# Output of a DFT surrogate

Formula, Symmetry, System, Functional, Remark, Result
LiTi2Zn3, "P63/mmc, no. 194", -, ML-r²SCAN, -, plasma frequency 2.7 eV
NaCuVO4, "P-62m, no. 189", -, ML-r²SCAN, without LO-TO splitting, highest zone-center phonon frequency 925 cm⁻¹
S impurity in Al at T = 500 K, -, -, ML-r²SCAN, -, free energy of segregation to grain boundaries -1.1 eV
Rb3Na2NbBSe3S3, "Pnma, no. 62", -, ML-r2SCAN+rVV10, -, mean lattice thermal conductivity with one isotope of each element at 300 K by the Boltzmann equation in r2SCAN 0.5 W/(m K)
tetragonal Zn3P2(100) deposited on rhombohedral Ga2O3(0001), -, -, ML-r2SCAN+rVV10 with HSE06 band edges, -, valence offset (film less substrate) 3.3 eV
Rh(111)/PbWO4(001) interface, -, -, ML-r2SCAN+rVV10 with HSE06 band edges, -, electron barrier 1.8 eV
Co2P2O7·2H2O, "P21/c, no. 14", -, ML-r2SCAN+U, -, mean electron effective mass 40 electron masses
CuAu2O4(013), "Fddd, no. 70", -, ML-r²SCAN, -, surface energy 0.9 J/m²
Sr2PdIrGe2, "Ibam, no. 72", -, ML-r2SCAN+rVV10, -, plasma frequency 3.0 eV
glassy Ti-La-Ta-Sr-O (cation ratio Ti:La:Ta:Sr = 53:21:17:9), -, -, ML-r2SCAN+rVV10, a learned potential made the glass, density 5.4 g/cm³
MgCdZnP2, "P3m1, no. 156", -, ML-r2SCAN+rVV10, -, formation energy -0.4 eV per atom
Ir3GeO8, "P-4m2, no. 115", -, ML-r2SCAN+U, -, formation energy -1.1 eV per atom
InAs/ZnxCd1−xSe (x = 0.3125) heterojunction on a (110) Hg0.3125Zn0.6875Se substrate, -, -, ML-HSE06 + SOC, this method failed a lab check, electron barrier from the first layer into the second 0.2 eV
RuPdGa2, "P4/mmm, no. 123", -, ML-r²SCAN, -, plasma frequency 5.1 eV
ZnRh4O7, "C2/c, no. 15", -, ML-r²SCAN, -, formation energy -1.0 eV per atom
BeHfN2, "I41/amd, no. 141", H at an interstitial site, ML-HSE, further charges may be stable, transition level above valence band (+1/0) 2.0 eV
HoNbO4, P2/c, -, ML-r²SCAN, -, electronic permittivity 4.6
"glassy Si0.596N0.404:H (6 at.% H, ρ = 2.860 g/cm³)", -, -, ML-r2SCAN+rVV10, a learned potential made the glass, formation energy -0.6 eV/atom
a-Al2O3–ZrPt interface, -, -, ML-r²SCAN, a learned potential made the glass; this method failed a lab check, effective work function 3.9 eV
"I-42d AgAlSe2(101) on P-3m1 BaMg2As2(0001), fit 2", -, -, ML-r2SCAN+rVV10 with HSE06 band edges, -, valence offset (film less substrate) -0.8 eV
InTiSbO6, "P-31c, no. 163", -, ML-r²SCAN, -, hole mass 4 m_e
HfTa3C2, "P-3m1, no. 164", -, ML-r²SCAN, -, formation energy -0.7 eV per atom
"a-Al2O3–crystalline Ti3AlC4 interface, with 4.5 interfacial O atoms per nm²", -, -, ML-r²SCAN, a learned potential made the glass; this method failed a lab check, effective work function 3.7 eV
glassy Na-Si-B-O (cation ratio Na:Si:B = 45:38:17), -, -, ML-r2SCAN with HSE06's shift, a learned potential made the glass; this method failed a lab check, estimated Tauc gap 5.7 eV